ML-r2SCAN, quasi-harmonic to first order predicts that Tb2YNi13Sn8B4 [Cm] has a mean linear thermal expansion at 300 K by r2SCAN of 11.9 10⁻⁶/K.